Machine-learning estimates, not calculations

| Crystal | Method | Remark | Work of separation [J/m²] |
|---|---|---|---|
| film of TiRe(100) on Pb(111) | estimated r2SCAN+rVV10 | - | 2.78 |
| film of TiSe(10-10) on PtTe(0001) | estimated r2SCAN+rVV10 | - | 0.49 |
| film of TiSe(10-10) on Ti5Si4(101) | estimated r2SCAN+rVV10 | - | 2.24 |
| I4/mmm Ba4Sb2O(001) on C2/m Gd3BiO3(100) | estimated r2SCAN+rVV10 | - | 0.8 |
| P63/mmc RhTe(10-10) on Pm-3m ScF3(110) | estimated r2SCAN+rVV10 | this method failed a lab check: work of separation | 0.34 |
| film of ZrTe2(0001) on cubic ZnS(110) | estimated r2SCAN+rVV10 | this method failed a lab check: work of separation | 0.21 |
| Cmce CoGe2(201) on P63/mmc Nb2AlC(0001) | estimated r2SCAN+rVV10 | - | 4.56 |
| film of TaB(010) on Ga2Se3(010) | estimated r2SCAN+rVV10 | this method failed a lab check: work of separation | 2.76 |